These calculated values have been blurred a little, so none is exact.

We consider Ge on the Zr site next to Sr on the Zr site in monoclinic ZrO2 (remark: the host may rearrange around Ge_Zr–Sr_Zr(0); the host may rearrange around Sr_Zr(0)), for which the approximate PBE0 Eb (isolated defects minus complex) for Ge_Zr^0 + Sr_Zr^0 -> (Ge_Zr–Sr_Zr)^0 is about 1.26 eV.
Checked the approximate HSE06 Eb (isolated defects minus complex) for Fermi level at the valence band maximum for Sn on In's site next to interstitial O in InGaZnO4 (P2/m, an ordered alloy) and got about -0.79 eV.
Property: Eb (isolated defects minus complex) for P_Si^+1 + H_i^+1 -> (P_Si–H_i)^+2; system: P on Si's site next to interstitial H in β-Si3N4 (P63/m); approximate PBE0 value: -0.38 eV.
With exchange and correlation described by approximate HSE06, the Eb (isolated defects minus complex) for Fermi level at the conduction band minimum for C on O's site next to W on Hf's site in monoclinic HfO2 (P21/c) (remark: some electrons of C_O–W_Hf(-4) may be the host's own; C_O–W_Hf can rearrange into a lower defect; some electrons of W_Hf(-3) may be the host's own) is about -0.5 eV.
Q: What is the approximate HSE06 Eb (isolated defects minus complex) for Fermi level at the valence band maximum for B on Si's site next to interstitial Cu in diamond cubic Si (Fd-3m)? A: 0.69 eV.
For Sr on the La site next to an O vacancy in A-La2O3, the Eb (isolated defects minus complex) for Sr_La^-1 + V_O^0 -> (Sr_La–V_O)^-1 expected from approximate HSE06 is -0.15 eV.
The Eb (isolated defects minus complex) for Fermi level at the conduction band minimum obtained with approximate HSE06 for Ge on Y's site next to Si on Y's site in cubic Y2O3 (Ia-3) (remark: some electrons of Ge_Y(-3) may be the host's own; some electrons of Si_Y(-2) may be the host's own) is -0.46 eV.
We consider substitutional P next to substitutional Sb in Si, for which the approximate HSE06 Eb (isolated defects minus complex) for Fermi level at the valence band maximum is -0.6 eV.
For F on O's site next to Si on Hf's site in monoclinic HfO2 (P21/c), we find the approximate r²SCAN Eb (isolated defects minus complex) for F_O^+1 + Si_Hf^-1 -> (F_O–Si_Hf)^0 to be about 0.34 eV.
